Properties predicted by machine learning for possibly hypothetical materials (not first-principles results)

When CsGeSbS4 [P21, monoclinic] is calculated with ML-r2SCAN, the compression modulus is 14 GPa.
When RbNdF4 [R-3m, rhombohedral] is calculated with ML-r2SCAN+U, the compression modulus is 61 GPa.
When SnPtSe3 [Pnma, orthorhombic] is calculated with ML-r2SCAN+rVV10, the compression modulus is 37 GPa.
When FeOH [C2, monoclinic] is calculated with ML-r2SCAN+U+rVV10, the compression modulus is 90 GPa.